Surrogate-model predictions

| Formula | Theory | Remark | Work of separation [J/m²] |
|---|---|---|---|
| P63/mmc Be(0001) on Fm-3m Au(111) | ML-r2SCAN+rVV10 | - | 2.6 |
| NbC(100) deposited on BaZrO3(100) | ML-r2SCAN+rVV10 | this method failed a lab check: work of separation | 1 |
| Fm-3m ErAs(100) on Fm-3m TbAs(100) | ML-r2SCAN+rVV10 | - | 1.8 |
| Mg(0001)–BaO-terminated cubic perovskite-type BaTiO3(001) interface | ML-r2SCAN+rVV10 | this method failed a lab check: a work of adhesion's change between two substrates | 0.4 |
| cubic C(100) deposited on SrSe(100) | ML-r2SCAN+rVV10 | - | 0.9 |
| Ag(111)–rock salt-type CaO(110) interface | ML-r2SCAN+rVV10 | this method failed a lab check: a work of adhesion's change between two substrates | 1.2 |
| PaAs2(001) deposited on Zr3O(0001) | ML-r2SCAN+rVV10 | - | 3.2 |
| PdSb2(100) deposited on δ-NbN(100) | ML-r2SCAN+rVV10 | - | 1.5 |